LaPtGe2 (Cmcm), (111) surface
functional: ML-r²SCAN
work function: 3.89 eV